Ra8Sb5I [I-4] by ML-r²SCAN+rVV10 → in-plane (ab) hole effective mass 0.96 m_e
NpBIF [R3m] by ML-r²SCAN+rVV10 → in-plane (ab) hole effective mass 4.8 m_e
NaAsF6 [R-3m] by ML-r²SCAN+rVV10 → in-plane (ab) hole effective mass 5.9 m_e
Sr3As2 [R-3c] by ML-r²SCAN → in-plane (ab) hole effective mass 2.71 m_e
Na2CeF6 [P-31m] by ML-r²SCAN → in-plane (ab) hole effective mass 9.2 m_e
GeTa3(CrO4)6 [R3] by ML-r²SCAN → in-plane (ab) hole effective mass 15.9 m_e
Tl6SeI4 [P4/mnc] by ML-r²SCAN+rVV10 → in-plane (ab) hole effective mass 0.57 m_e
K6Dy2Y3Tl3TeSe14 [R3c] by ML-r²SCAN+rVV10 → in-plane (ab) hole effective mass 0.84 m_e
Rb3AsO4 [P63] by ML-r²SCAN → in-plane (ab) hole effective mass 20.1 m_e
SrZrN2 [P4/nmm] by ML-r²SCAN → in-plane (ab) hole effective mass 0.55 m_e
CaTc2O8 [P-3m1] by ML-r²SCAN+rVV10 → in-plane (ab) hole effective mass 5.0 m_e
MgTe3O7 [R-3] by ML-r²SCAN+U → in-plane (ab) hole effective mass 4.4 m_e
GdMgPuO6 [P312] by ML-r²SCAN → in-plane (ab) hole effective mass 4.3 m_e
TlBC4P4 [I41/a] by ML-r²SCAN → in-plane (ab) hole effective mass 1.66 m_e
Zn2TeS [P3] by ML-r²SCAN+rVV10 → in-plane (ab) hole effective mass 0.58 m_e
Li2RaP2 [I4/mmm] by ML-r²SCAN → in-plane (ab) hole effective mass 0.66 m_e
RbGaMo2O8 [P-3m1] by ML-r²SCAN → in-plane (ab) hole effective mass 2.52 m_e
MgMnSnF6 [P312] by ML-r²SCAN+U → in-plane (ab) hole effective mass 1.99 m_e
Tl2Ga2Si3O10 [I4/mmm] by ML-r²SCAN+rVV10 → in-plane (ab) hole effective mass 5.1 m_e
Gd2Cd2Pd3W3O20 [P31m] by ML-r²SCAN+U → in-plane (ab) hole effective mass 5.6 m_e
CaGa2Se4 [I-4] by ML-r²SCAN → in-plane (ab) hole effective mass 1.41 m_e
Cu2InGaTe4 [I-4] by ML-r²SCAN+rVV10 → in-plane (ab) hole effective mass 0.46 m_e
FrTlZrF6 [P312] by ML-r²SCAN → in-plane (ab) hole effective mass 5.5 m_e
CdCo2F6 [P-31m] by ML-r²SCAN+U → in-plane (ab) hole effective mass 10.8 m_e